La3Ti on amorphous ZrO2 with 4.5 O/nm² between them was studied in ML-r2SCAN meta-GGA (remark: a learned potential made the glass; this method failed a lab check), where its Φm,eff equals 3.50 eV.